| compound | space group | method | result |
|---|---|---|---|
| RhCu6Zn | No. 187 | ML-r²SCAN | daylight transmission at 10 nm thickness 21.8 % |
| Mo3FeGa4 | No. 31 | ML-r²SCAN | saturation magnetization 0.004 T |
| K2ZnI4 | Pnma | ML-r²SCAN and r²SCAN+rVV10 | normal-incidence reflectance below the band gap 0.080 |
| BaFePd4 | No. 88 | ML-r²SCAN | vibrational free energy at 100 K 14.9 meV/atom |
| RaPbO3 | No. 124 | ML-r²SCAN+rVV10 | mass per unit volume 9.9 g/cc |
| Mg8Ga2PdRh | P63mc | ML-r²SCAN | modulus of elasticity in tension 78 GPa |
| Cs3RbAu2As2 | No. 6 | ML-HSE06 | estimated Eg^SOC 1.39 eV |
| Ba2BiAlSe5 | No. 36 | ML-r²SCAN+rVV10 shifted to the HSE06 gap | n∞ 2.66 |